Surrogate-model predictions

We ran ML-estimated HSE06 on Sr(Hf)-W(Hf) in orthorhombic HfO2 (hafnia) (space group Pca21) (remark: shallow levels aren't counted) and found that its charge-state transition level (8-/6-) under the CBM is 0.12 eV.